Q: What does an ML model of a dielectric-dependent hybrid+SOC give for the junction between β-Ga1.75Al0.25O3 and β-Ga2O3, (010) orientation, at the in-plane lattice constant of β-Al1.25Ga0.75O3 (remark: this method failed a lab check)?
A: The electron barrier from the first layer into the second is -0.27 eV.

Q: What does an ML model of a dielectric-dependent hybrid+SOC give for the junction between Sr0.5Pb0.5Sn0.75Ti0.25O3 and KTaO3, (001) orientation, at the in-plane lattice constant of Sr0.5Pb0.5Sn0.75Ti0.25O3 (remark: this method failed a lab check)?
A: The electron barrier from the first layer into the second is -0.95 eV.

Task: estimate the ML model of a dielectric-dependent hybrid+SOC result for the junction between KTaO3 and SrHfO3, (001) orientation, at the in-plane lattice constant of SrZr0.5Sn0.5O3 (remark: this method failed a lab check).
Answer: electron barrier from the first layer into the second 2.36 eV

Task: estimate the ML model of a dielectric-dependent hybrid+SOC result for the junction between KNb0.25Ta0.75O3 and SrTi0.75Hf0.25O3, (001) orientation, at the in-plane lattice constant of Ca0.5Pb0.5Zr0.75Ti0.25O3 (remark: this method failed a lab check).
Answer: electron barrier from the first layer into the second 0.30 eV

Task: estimate the ML model of a dielectric-dependent hybrid+SOC result for NaTa0.25Sb0.75O3/KTaO3 on KNb0.75Sb0.25O3(001) (remark: this method failed a lab check).
Answer: electron barrier from the first layer into the second 0.42 eV

Q: What does an ML model of a dielectric-dependent hybrid+SOC give for the junction between β-AlGa0.75In0.25O3 and β-AlGaO3, (010) orientation, at the in-plane lattice constant of β-Al0.25Ga1.75O3 (remark: this method failed a lab check)?
A: The electron barrier from the first layer into the second is 0.49 eV.

Q: What does an ML model of a dielectric-dependent hybrid+SOC give for PbTiO3/SrSn0.5Ge0.5O3 on LSAT(001) (remark: this method failed a lab check)?
A: The electron barrier from the first layer into the second is -0.26 eV.

Q: What does an ML model of a dielectric-dependent hybrid+SOC give for the junction between AgNbO3 and SrSn0.75Hf0.25O3, (001) orientation, at the in-plane lattice constant of K0.5Na0.5NbO3 (remark: this method failed a lab check)?
A: The electron barrier from the first layer into the second is 1.96 eV.